ML-r²SCAN+rVV10 predicts that amorphous Ge–Te–Se (13 at.% Ge, 33 at.% Te and 54 at.% Se) (remark: a learned potential made the glass) has a dens. of 4.8 g cm⁻³.
ML-r²SCAN+rVV10 gives amorphous Zn82Al13W5 oxide (remark: a learned potential made the glass) a dens. of 5.4 g cm⁻³.